Machine-learning estimates, not calculations

| crystal | functional | remark | ideal work of separation (W<sub>sep</sub>) [J m-2] |
|---|---|---|---|
| ScAl<sub>3</sub> (110) [Pm-3m]/MgB<sub>7</sub> (010) [Imma] | surrogate r2SCAN+rVV10 | this method failed a lab check: work of separation | 2.8 |
| FeNi<sub>3</sub> (100) [Pm-3m]/Mo<sub>2</sub>B (001) [I4/mcm] | surrogate r2SCAN+rVV10 | - | 6 |